cubic ZnSe2 (100) with a zircon-type ZrSiO4 (110) overlayer
functional: ML-r2SCAN+rVV10
remark: this method failed a lab check
work of separation: 0.45 J/m²

rhombohedral Bi2Te3 (0001) with a tetragonal Sr4P2O (001) overlayer
functional: ML-r2SCAN+rVV10
remark: this method failed a lab check
work of separation: 0.51 J/m²

hexagonal Hf (0001) with a tetragonal ThOS (001) overlayer
functional: ML-r2SCAN+rVV10
remark: this method failed a lab check
work of separation: 2.37 J/m²

F-43m BP(110) on C2/m As2Te3(001), fit 2
functional: ML-r2SCAN+rVV10
remark: this method failed a lab check
work of separation: 0.74 J/m²

I-42d CuInS2(103) on P41212 MgAs4(100)
functional: ML-r2SCAN+rVV10
remark: this method failed a lab check
work of separation: 0.84 J/m²

hexagonal WC (10-10) with a body-centered tetragonal In (101) overlayer
functional: ML-r2SCAN+rVV10
remark: this method failed a lab check
work of separation: 2.12 J/m²

antifluorite Rh2P (111) with a tetragonal Zr2Ni (110) overlayer
functional: ML-r2SCAN+rVV10
remark: this method failed a lab check
work of separation: 4.20 J/m²

β-Ta2N (11-2-1) with an orthorhombic TiSi (001) overlayer
functional: ML-r2SCAN+rVV10
remark: this method failed a lab check
work of separation: 3.50 J/m²